Surrogate-model predictions for known or invented materials.

We ran ML-r2SCAN+rVV10 on hexagonal KTbGeS4 (P6_3/m) (remark: 4f levels left out) and found that its estimated band-gap energy is 2.7 eV.